Estimated by a model fitted to DFT

| formula | method | remark | result |
|---|---|---|---|
| Pmmn TaNi3(100) on P63mc Ru7B3(10-10) | ML-predicted r²SCAN+rVV10 | - | work of separation per unit area 4.84 J/m² |
| Be(0001) on NbB(010) (CrB structure) | ML-predicted r²SCAN+rVV10 | this method has passed no lab check, and failed one on pairs that react | interface separation energy 4 J/m² |
| Tl(0001) on MgWO4(−111) (wolframite structure) | ML-predicted r²SCAN+rVV10 | this method failed a lab check: a work of adhesion's change between two substrates | interface separation energy 0.4 J/m² |
| R-3m Pt2Te3(0001) deposited on Fm-3m Au(100) | ML-predicted r²SCAN+rVV10 | - | work of separation per unit area 1.16 J/m² |
| F-43m AgI(110) on Amm2 BaTiO3(010) | ML-predicted r²SCAN+rVV10 | - | work of separation per unit area 0.41 J/m² |
| P6_3/mmc NiAs(10-10) deposited on Pna2_1 ZnGeN2(010) | ML-predicted r²SCAN+rVV10 | this method failed a lab check: work of separation | work of separation per unit area 1.24 J/m² |
| P4/mmm Ba2Nb5O9(001) on P-4m2 InGaP2(100) [zincblende (110)] | ML-predicted r²SCAN+rVV10 | this method failed a lab check: work of separation | work of separation per unit area 0.94 J/m² |
| R-3m Bi(01-12) deposited on Im-3m Li(110) | ML-predicted r²SCAN+rVV10 | - | work of separation per unit area 1.4 J/m² |